Estimates, from a fitted model

Each compound, then its ML-estimated energy gap [electron-volts]
Cs3Nb2BiS11, 1.73
Rb5Bi2PdI9Br6, 1.38
cubic Ti0.5Hf0.5SO (P213), 1.96
K3AgSn3S8, 2.25
Al0.77Ga0.23As0.7Sb0.3, 1.66
Cu1.85Ni0.15O, 2.41
CuBiPdS3, 0.74
Zn0.85Mn0.15Ga2Se4, 2.41
FeMn3Ti8O16, 0.88
Fe3PO4F3, 3.51
NaLaPbS3, 2.15
Tl2Hg3Se3.25S0.75, 1.46
Zn0.64S0.7Ga0.36P0.3, 2.72
Cu0.08Li0.92GaO2, 3.15
Na3IrCl6O12, 2.28
CdH5C3SO6, 4.33
SbGa3O6, 3.82
Mg3PdS4, 1.77
In4Ga3O10, 3.33
Sr2Ga2Fe2SiO10, 2.58
BaEuTe3Au, 1.08
RbCu2TeS6, 1.81
BiTeF, 0.70
Pnma La2ZrTe5, 0.47